Output of a DFT surrogate for real and hypothetical materials (not simulated directly)

[ML-r²SCAN] Sr9Mg3Ir3PtO24 in P-1, one platinum and one magnesium atom with their lattice sites swapped, charge: 0: energy to exchange two nearby atoms = 1.3 eV
[ML-DD-RSH-CAM] Ba3SrCl4F4 in P4mm, Al on Sr's site (remark: further charges may be stable): transition level above valence band (0/-1) = 7.3 eV